Estimated by a model fitted to DFT

At the ML-predicted r²SCAN+rVV10 level, the I4/mcm Hf2Ge(101)/P-1 HfZrO4(001) [baddeleyite (001)] interface (remark: this method failed a lab check: work of separation) shows a work of separation of 2.1 J/m². At the ML-predicted r²SCAN+rVV10 level, Pnma SrCaSi(100) on Imm2 SrSi6N8(100) shows a work of separation of 2.04 J/m². At the ML-predicted r²SCAN+rVV10 level, Be(0001) in contact with N-terminated ε-TaN-type TaN(11−21) (remark: this method has passed no lab check, and failed one on pairs that react) shows a work of separation of 2.71 J/m². At the ML-predicted r²SCAN+rVV10 level, Cmcm Hf3AlN(001) on Pmmn Ag3Sn(001) shows a work of separation of 2.33 J/m². At the ML-predicted r²SCAN+rVV10 level, R-3c GaF3(0001) on P-3m1 CaMg2Sb2(0001) shows a work of separation of 2.22 J/m². At the ML-predicted r²SCAN+rVV10 level, the R-3m Pt2Te3(0001)/Cmcm CaAg(010) interface shows a work of separation of 1.18 J/m². At the ML-predicted r²SCAN+rVV10 level, the Fm-3m Pb(111)/R-3c InF3(10-14) interface (remark: this method failed a lab check: work of separation) shows a work of separation of 0.83 J/m². According to ML-predicted r²SCAN+rVV10, the R-3m Y2C(0001)/P-3m1 Nd2O2Se(0001) interface (remark: this method failed a lab check: work of separation) has a work of separation of 1.55 J/m². According to ML-predicted r²SCAN+rVV10, the R-3m TlBiS2(0001)/P-421m BaS3(100) interface has a work of separation of 0.44 J/m². According to ML-predicted r²SCAN+rVV10, P63/mmc Co(0001) on Cmcm AgCuS(110) (remark: this method failed a lab check: work of separation) has a work of separation of 1.95 J/m². According to ML-predicted r²SCAN+rVV10, the F-43m NbFeSb(110)/P4mm PbTiO3(100) interface has a work of separation of 1.69 J/m². According to ML-predicted r²SCAN+rVV10, the Fm-3m TbTe(100)/Pnnm OsSb2(010) interface (remark: this method failed a lab check: work of separation) has a work of separation of 1.19 J/m². At the ML-predicted r²SCAN+rVV10 level, P63/mmc AlTi4N3(0001) on Fm-3m Ca(110) shows a work of separation of 1.93 J/m². At the ML-predicted r²SCAN+rVV10 level, the Pm-3m ScRh3(100)/Pm-3m Pd3Sn(110) interface shows a work of separation of 3.43 J/m². According to ML-predicted r²SCAN+rVV10, Bi(0001) in contact with CaWO4(001) (remark: this method failed a lab check: a work of adhesion's change between two substrates) has a work of separation of 0.27 J/m². At the ML-predicted r²SCAN+rVV10 level, Rh(001) in contact with LiTaO3(11−20) (remark: this method failed a lab check: a work of adhesion's change between two substrates) shows a work of separation of 1.66 J/m². According to ML-predicted r²SCAN+rVV10, the I41/amd BaCu2O2(100)/Fd-3m MgAl2O4(111) interface has a work of separation of 2.73 J/m². According to ML-predicted r²SCAN+rVV10, the P-62m Pd2Ge(10-10)/P63/mmc Co(10-10) interface has a work of separation of 3.28 J/m². According to ML-predicted r²SCAN+rVV10, the Fm-3m Ni(110)/Pm-3m CoGa(110) interface has a work of separation of 3.76 J/m². At the ML-predicted r²SCAN+rVV10 level, the P63/mmc Mg(0001)/Fddd TiGe2(001) interface shows a work of separation of 1.57 J/m². At the ML-predicted r²SCAN+rVV10 level, the P-3m1 TiTe2(0001)/P-3m1 Co2AlSi2(01-11) interface shows a work of separation of 0.68 J/m². At the ML-predicted r²SCAN+rVV10 level, R-3m Bi3Se4(0001) on P63/mmc AuSn(10-10) shows a work of separation of 0.48 J/m². According to ML-predicted r²SCAN+rVV10, the Cmcm YGe3(010)/R-3m CuGaO2(01-12) interface (remark: this method failed a lab check: work of separation) has a work of separation of 1.6 J/m². At the ML-predicted r²SCAN+rVV10 level, the I4/mmm Y2BiO2(101)/C2/m Hf2Te(001) interface shows a work of separation of 1 J/m².